Estimated by a model fitted to DFT

Task: estimate the ML-estimated DFT-HSE06 result for the Fe_i–Al_Ti pair in anatase titanium dioxide (space group I4_1/amd, no. 141).
Answer: binding energy (positive if they attract) (Al_Ti(0) + Fe_i(+3) → Al_Ti–Fe_i(+3)) 0.59 eV

Task: estimate the ML-DFT-HSE06 result for vanadium migration by the interstitial mechanism in AlN (space group P63mc) (wurtzite, charge +1).
Answer: migration barrier 2.46 eV

Task: estimate the ML-predicted DFT-HSE06 result for Na on Si's site next to a vacancy of Si in HfSiO4 (space group I41/amd).
Answer: binding energy (positive if they attract) (Na_Si(-3) + v_Si(-1) → Na_Si–v_Si(-4)) 0.21 eV

Task: estimate the surrogate DFT-HSE06 result for Ge on Ga's site next to Mn on Ga's site in wurtzite GaN (space group P63mc).
Answer: binding energy (positive if they attract) (Ge_Ga(+1) + Mn_Ga(0) → Ge_Ga–Mn_Ga(+1)) 0.09 eV